These calculated values have been blurred a little, so none is exact.

Turning to Te in place of As or P at the interface of In0.5Ga0.5As on InP(001) (1.43×10¹⁴ per cm²), the approximate HSE06 dopant energy at the interface relative to that in bulk InP amounts to about -0.03 eV.
Evaluating the pairing energy (energy released on pairing) for (Si$_\text{Al}$–H$_\text{i}$)$^{2+}$ from Si$_\text{Al}^{+}$ + H$_\text{i}^{+}$ for the Si-H pair (Si$_\text{Al}$–H$_\text{i}$) in rhombohedral LaAlO$_{3}$ (R-3c, no. 167) (remark: Si_Al–H_i(+2) is lower with its parts further apart) with approximate PBE0 gives -0.61 eV.
The approximate HSE06+SOC value of the valence-band offset (Cd$_{0.5625}$Mg$_{0.4375}$S minus Al$_{0.1875}$Ga$_{0.8125}$As$_{0.75}$P$_{0.25}$) for the Cd$_{0.5625}$Mg$_{0.4375}$S/Al$_{0.1875}$Ga$_{0.8125}$As$_{0.75}$P$_{0.25}$ interface, pseudomorphic on Ge(110) is -1.77 eV.
Estimated metastable transition level ε(7+/6+) measured from the VBM for the F-N pair (FO–NO) in anatase TiO$_{2}$ (remark: F_O–N_O(+6) has rearranged away from the named sites; F_O–N_O(+6) may not be converged) (approximate HSE06): about 0.5 eV.
Using approximate HSE06, we find that the metastable transition level ε(2+/+) measured down from the CBM for C on O's site next to In on Hf's site in monoclinic HfO2 (P21/c) (remark: the host may rearrange around C_O–In_Hf(+2)) is 2.76 eV.
Estimated E$_{bind}$ of the vacancy-impurity complex (attractive if > 0) for vacancy-mediated vanadium diffusion on the Mo sublattice in Mo (Im-3m, no. 229, bcc) (approximate r2SCAN): 0.0 eV.
